Machine-learning estimates, not calculations

ML-r²SCAN+rVV10 gives Pm-3m TmTl(110) on P-31c Ti6O(0001) a separation work of 3 J m-2. ML-r²SCAN+rVV10 predicts that Cmcm TiSi2(010) on Immm K2PtS2(001) (remark: this method failed a lab check: work of separation) has a separation work of 0.4 J m-2. ML-r²SCAN+rVV10 predicts that YRh₂(111) (Fd3̄m) on top of magnesium titanate (0001) (R3̄) (remark: this method failed a lab check: work of separation) has a separation work of 2.5 J m-2. ML-r²SCAN+rVV10 predicts that a film of titanium nitride (001) on zirconium carbide (110) (rock salt structure) (remark: this method has passed no lab check, and failed one on pairs that react) has an ideal work of separation (W_sep) of 2.6 J m-2.